1. glassy Sb0.43Te0.16Se0.35S0.06: ML-r²SCAN+rVV10 (remark: a learned potential made the glass) Young's modulus 20.1 GPa
2. non-crystalline Zr0.65La0.16Mo0.11Ti0.08: ML-r²SCAN (remark: a learned potential made the glass; the modulus is about 15% above a fully relaxed glass's) Young's modulus 52.2 GPa
3. glassy Ge0.28Te0.63Se0.09: ML-r²SCAN+rVV10 (remark: a learned potential made the glass) Young's modulus 20.1 GPa
4. glassy Sn0.08Ge0.1Te0.41Se0.41: ML-r²SCAN+rVV10 (remark: a learned potential made the glass) Young's modulus 17.9 GPa
5. amorphous Si52Ca36Mg12 oxynitride with 22% N: ML-r²SCAN+rVV10 (remark: a learned potential made the glass) Young's modulus 96 GPa
6. glassy C0.18S0.82 (density 2.431 g/cm³): ML-r²SCAN+rVV10 (remark: a learned potential made the glass) Young's modulus 27.0 GPa
7. glassy Al0.17Ge0.43Se0.4: ML-r²SCAN+rVV10 (remark: a learned potential made the glass) Young's modulus 51.1 GPa
8. amorphous Sb24As15P8Se53: ML-r²SCAN+rVV10 (remark: a learned potential made the glass) Young's modulus 18.5 GPa
9. glassy In0.05Ge0.05Sb0.09Se0.81: ML-r²SCAN+rVV10 (remark: a learned potential made the glass) Young's modulus 15.9 GPa
10. glassy Ge0.41As0.25Te0.05Se0.29: ML-r²SCAN+rVV10 (remark: a learned potential made the glass) Young's modulus 34.1 GPa
11. glassy Y0.34Si0.2H0.46 (density 1.723 g/cm³): ML-r²SCAN+rVV10 (remark: a learned potential made the glass) Young's modulus 62 GPa
12. amorphous W56Ir44: ML-r²SCAN (remark: a learned potential made the glass; the modulus is about 15% above a fully relaxed glass's) Young's modulus 222 GPa